{"formula": "silicon hafnium lanthanum oxide glass (Si₀.₄₇Hf₀.₂₈La₀.₂₅O₁.₈₇₅)", "xc": "ML-r2SCAN with HSE06's shift", "remark": "a learned potential made the glass; this method failed a lab check", "estimated optical band gap (Tauc) [eV]": 6.15}
{"formula": "silicon strontium magnesium oxide glass (Si₀.₇₄Sr₀.₁₈Mg₀.₀₈O₁.₇₄)", "xc": "ML-r2SCAN with HSE06's shift", "remark": "a learned potential made the glass; this method failed a lab check", "estimated optical band gap (Tauc) [eV]": 6.53}
{"formula": "Se-Te-Si-Ge glass (16 at.% Te, 9 at.% Si and 8 at.% Ge, balance Se)", "xc": "ML-r2SCAN with HSE06's shift", "remark": "a learned potential made the glass; this method failed a lab check", "estimated optical band gap (Tauc) [eV]": 1.33}
{"formula": "aluminum titanium lanthanum oxide glass (Al₀.₆₉Ti₀.₁₇La₀.₁₄O₁.₅₈₅)", "xc": "ML-r2SCAN with HSE06's shift", "remark": "a learned potential made the glass; this method failed a lab check", "estimated optical band gap (Tauc) [eV]": 4.55}
{"formula": "amorphous Hf–Y–O (22.4 at.% Hf, 13.1 at.% Y and 64.5 at.% O)", "xc": "ML-r2SCAN with HSE06's shift", "remark": "a learned potential made the glass; this method failed a lab check", "estimated optical band gap (Tauc) [eV]": 5.49}
{"formula": "Ge-As-In-Te glass (26 at.% As, 26 at.% In and 19 at.% Te, balance Ge)", "xc": "ML-r2SCAN with HSE06's shift", "remark": "a learned potential made the glass; this method failed a lab check", "estimated optical band gap (Tauc) [eV]": 0.34}
{"formula": "TeZrLaON glass (20.2 at.% Te, 15.6 at.% Zr, 3.1 at.% La, 30.5 at.% O and 30.5 at.% N)", "xc": "ML-r2SCAN with HSE06's shift", "remark": "a learned potential made the glass; this method failed a lab check", "estimated optical band gap (Tauc) [eV]": 2.62}
{"formula": "amorphous Si49B25Al18La8 oxide", "xc": "ML-r2SCAN with HSE06's shift", "remark": "a learned potential made the glass; this method failed a lab check", "estimated optical band gap (Tauc) [eV]": 6.79}
{"formula": "MgAlON glass (45.2 at.% Mg, 4.5 at.% Al, 47.3 at.% O and 3 at.% N)", "xc": "ML-r2SCAN with HSE06's shift", "remark": "a learned potential made the glass; this method failed a lab check", "estimated optical band gap (Tauc) [eV]": 3.68}
{"formula": "amorphous Ta69W16Zr10Bi5 oxide", "xc": "ML-r2SCAN with HSE06's shift", "remark": "a learned potential made the glass; this method failed a lab check", "estimated optical band gap (Tauc) [eV]": 4.27}
{"formula": "amorphous Mg66Si34 oxynitride with 47% N", "xc": "ML-r2SCAN with HSE06's shift", "remark": "a learned potential made the glass; this method failed a lab check", "estimated optical band gap (Tauc) [eV]": 4.03}
{"formula": "Se-Bi-Si glass (31 at.% Bi and 14 at.% Si, balance Se)", "xc": "ML-r2SCAN with HSE06's shift", "remark": "a learned potential made the glass; this method failed a lab check", "estimated optical band gap (Tauc) [eV]": 1.41}
{"formula": "silicon bismuth niobium oxide glass (Si₀.₅₃Bi₀.₂₅Nb₀.₂₂O₁.₉₈₅)", "xc": "ML-r2SCAN with HSE06's shift", "remark": "a learned potential made the glass; this method failed a lab check", "estimated optical band gap (Tauc) [eV]": 4.33}
{"formula": "Se-Sb-Ag glass (28 at.% Sb and 9 at.% Ag, balance Se)", "xc": "ML-r2SCAN with HSE06's shift", "remark": "a learned potential made the glass; this method failed a lab check", "estimated optical band gap (Tauc) [eV]": 1.13}
{"formula": "SiLaBON glass (29.6 at.% Si, 8 at.% La, 2.4 at.% B, 30 at.% O and 30 at.% N)", "xc": "ML-r2SCAN with HSE06's shift", "remark": "a learned potential made the glass; this method failed a lab check", "estimated optical band gap (Tauc) [eV]": 4.70}
{"formula": "amorphous Si70La16Ti9Zr5 oxide", "xc": "ML-r2SCAN with HSE06's shift", "remark": "a learned potential made the glass; this method failed a lab check", "estimated optical band gap (Tauc) [eV]": 4.89}
{"formula": "silicon lutetium niobium oxide glass (Si₀.₄₃Lu₀.₃₄Nb₀.₂₃O₁.₉₄₅)", "xc": "ML-r2SCAN with HSE06's shift", "remark": "a learned potential made the glass; this method failed a lab check", "estimated optical band gap (Tauc) [eV]": 4.63}
{"formula": "aluminum boron titanium oxide glass (Al₀.₆₂B₀.₂₂Ti₀.₁₆O₁.₅₈)", "xc": "ML-r2SCAN with HSE06's shift", "remark": "a learned potential made the glass; this method failed a lab check", "estimated optical band gap (Tauc) [eV]": 4.31}
{"formula": "tungsten potassium aluminum oxide glass (W₀.₄₈K₀.₃₉Al₀.₁₃O₁.₈₃)", "xc": "ML-r2SCAN with HSE06's shift", "remark": "a learned potential made the glass; this method failed a lab check", "estimated optical band gap (Tauc) [eV]": 4.67}
{"formula": "Se-S-Si glass (40 at.% S and 13 at.% Si, balance Se)", "xc": "ML-r2SCAN with HSE06's shift", "remark": "a learned potential made the glass; this method failed a lab check", "estimated optical band gap (Tauc) [eV]": 1.87}
{"formula": "P-Te-Ni-As glass (24 at.% Te, 18 at.% Ni and 11 at.% As, balance P)", "xc": "ML-r2SCAN with HSE06's shift", "remark": "a learned potential made the glass; this method failed a lab check", "estimated optical band gap (Tauc) [eV]": 0.93}
{"formula": "calcium silicon zirconium oxide glass (Ca₀.₅₁Si₀.₃₄Zr₀.₁₅O₁.₄₉)", "xc": "ML-r2SCAN with HSE06's shift", "remark": "a learned potential made the glass; this method failed a lab check", "estimated optical band gap (Tauc) [eV]": 5.73}
{"formula": "amorphous Si86Sr11Ba3 oxynitride with 66% N", "xc": "ML-r2SCAN with HSE06's shift", "remark": "a learned potential made the glass; this method failed a lab check", "estimated optical band gap (Tauc) [eV]": 4.72}
{"formula": "amorphous Ni52Ti48 oxide", "xc": "ML-r2SCAN with HSE06's shift", "remark": "a learned potential made the glass; this method failed a lab check", "estimated optical band gap (Tauc) [eV]": 3.94}